Estimates, from a fitted model

# ML-estimated band gap [electron volts]; ML-estimated atomic volume [Å³]; ML-estimated formation enthalpy [eV/atom]; ML-estimated Youngs modulus [GPa]; ML-estimated rigidity modulus [GPa]
SrEu2O4 = 3.5, 15.3, -3.3, 145, 56
Mg0.47Zn0.53O = 4.5, 11.5, -2.4, 147, 56
Cs0.95K0.05Cd4Ga5Te12 = 1.6, 33, -0.52, 35.7, 13.9
NaZn2BCl2O3 (R32) = 6.2, 18.7, -2.1, 37.6, 14.4
AuNaO3Se = 2.9, 15.4, -1.0, 40.5, 15.7
Ge0.39Pb0.9Se0.61S0.1 = 0.62, 27, -0.31, 40.8, 15.7
Sr0.98Mg0.02HBr = 4.8, 22, -1.6, 51, 21.2
Ba2InRhSe5 = 1.3, 27, -1.3, 54, 20.6
AlAs0.04Bi0.96Cl6 = 3.5, 29, -1.4, 16.7, 6.6
La2Mg2S5 = 3.1, 22, -2.1, 86, 34.4
AgSnTaS4 = 1.2, 21, -0.67, 55, 22.1
AsIn6N5 = 0.57, 17.1, -0.08, 121, 48.5
Be0.01Mg0.99ScGaS4 = 2.9, 21, -1.6, 75, 28.3
PrGa3C3 = 0.9, 14.0, -0.18, 221, 94
KCeAg2Se3 = 1.5, 26, -1.2, 43.0, 16.1
KAg7S4 = 1.0, 21, -0.30, 36.5, 13.8
Ba2LaGaS5 = 3.2, 26, -2.1, 65, 25.9
LiLu(GeSe3)2 = 2.0, 25, -0.9, 44.2, 17.1
NaMgCl3 = 7.4, 22, -2.2, 36.3, 14.6
Mn0.02Ni0.98S = 0.39, 14.0, -0.51, 133, 52
PdNF = 1.7, 13.0, -0.44, 71, 27.1
Cs2NaNd0.6Bi0.4Cl6 = 4.1, 32, -2.2, 26.6, 10.7
CuGa0.96Sn0.04S2 = 2.4, 18.9, -0.73, 94, 36.1
Ba5.9Co0.1V4S11O5 = 1.4, 23, -2.1, 43.5, 16.7